ML-DFT (r2SCAN) predicts that orthorhombic PuLaBa4O8(0 1 0) in Cmmm (from the bulk band edges) has an IP of 3.17 eV.
ML-hybrid DFT (HSE06) predicts that the (110) surface of NiRh2O4 in P4122 (from the bulk band edges) has an IP of 5.74 eV.
ML-DFT (r2SCAN) predicts that cubic BaNaF3(1 1 1) in Pm-3m (from the bulk band edges) has an IP of 7.45 eV.
ML-r2SCAN+rVV10 gives the (010) surface of C10H14ClN5O4 in P21/m (from the bulk band edges) an IP of 5.85 eV.
ML-r2SCAN+U gives triclinic RuZnAg2O4(1 1 2) in P-1 (from the bulk band edges) an IP of 5.15 eV.
ML-DFT (r2SCAN) gives monoclinic WSc2O6(1 0 0) in P2/c (from the bulk band edges) an IP of 7.74 eV.
ML-hybrid DFT (HSE06) gives rhombohedral AgCTeO3H3(01-12) in R-3 (from the bulk band edges) an IP of 6.10 eV.
ML-hybrid DFT (HSE06) gives cubic RaB6(1 1 0) in Pm-3m (from the bulk band edges) an IP of 3.97 eV.
ML-r2SCAN+rVV10 predicts that monoclinic C6H6CuN8O4(0 1 1) in P21/c (from the bulk band edges) has an IP of 6.37 eV.
ML-r2SCAN+rVV10 gives trigonal Ca3Ba3I2N3Cl(01-11) in P-3m1 (from the bulk band edges) an IP of 3.19 eV.
ML-hybrid DFT (HSE06) predicts that rhombohedral NiBiPb6TlSi6O21(11-20) in R-3 (from the bulk band edges) has an IP of 5.94 eV.
ML-r2SCAN+rVV10 predicts that rhombohedral Mn2P2Se6(0001) in R-3 (from the bulk band edges) has an IP of 5.75 eV.
ML-DFT (r2SCAN) gives monoclinic PbSbVO5(1 0 0) in C2/m (from the bulk band edges) an IP of 5.28 eV.
ML-hybrid DFT (HSE06) predicts that the (013) surface of Na4MgWO6 in Pm (from the bulk band edges) has an IP of 5.57 eV.
ML-hybrid DFT (HSE06) predicts that the (210) surface of Li6GeO4Br2 in F-43m (from the bulk band edges) has an IP of 7.26 eV.
ML-hybrid DFT (HSE06) gives trigonal Ga2O2CN2(10-10) in P-3m1 (from the bulk band edges) an IP of 7.85 eV.